Machine-learning estimates, not calculations

Mo$_{3}$Te$_{4}$(01$\bar{1}$2) [R$\bar{3}$] grown on DyH$_{2}$(110) [Fm$\bar{3}$m] by ML-estimated r2SCAN+rVV10 => work of separation 1.33 J/m²
P63/mmc Ru(10-10) on P63/mmc NiSb(10-10) by ML-estimated r2SCAN+rVV10 => work of separation 2.75 J/m²
P63/mmc Ta2AlC(0001) on P21212 Pd7Se4(110) by ML-estimated r2SCAN+rVV10 => work of separation 4.19 J/m²
Hf(0001) [P6$_{3}$/mmc] grown on LiF(100) [Fm$\bar{3}$m] by ML-estimated r2SCAN+rVV10 (remark: this method failed a lab check: work of separation) => work of separation 0.61 J/m²
Ti$_{3}$AlC(100) [Pm$\bar{3}$m] grown on ZrN(100) [Fm$\bar{3}$m] by ML-estimated r2SCAN+rVV10 => work of separation 2.76 J/m²
Fm-3m HfO2(111) on Fm-3m SrSe(100) by ML-estimated r2SCAN+rVV10 => work of separation 0.59 J/m²
LuRh$_{2}$(111) [Fd$\bar{3}$m] grown on ScB$_{2}$(11$\bar{2}$0) [P6/mmm] by ML-estimated r2SCAN+rVV10 => work of separation 4.28 J/m²
P-3m1 PdTe2(0001) on P63/mmc Tl(10-11) by ML-estimated r2SCAN+rVV10 => work of separation 0.87 J/m²
Hf$_{2}$S(10$\bar{1}$2) [P6$_{3}$/mmc] grown on CdS(10$\bar{1}$0) [P6$_{3}$mc] by ML-estimated r2SCAN+rVV10 (remark: this method failed a lab check: work of separation) => work of separation 2.24 J/m²
AcOCl(001) [P4/nmm] grown on CaO$_{2}$H$_{2}$(0001) [P$\bar{3}$m1] by ML-estimated r2SCAN+rVV10 => work of separation 0.17 J/m²